In0.3125Al0.6875As0.25P0.75/GaAs0.875Sb0.125 on GaAs(001) by ML-HSE06+SOC → predicted band gap of In0.3125Al0.6875As0.25P0.75 2.1 eV
NiMnP2O7 in C2, at T = 300 K by ML-r²SCAN+U → upper cut-off frequency enclosing 90% of the integrated spectral thermal conductivity κ(ω) 345 cm⁻¹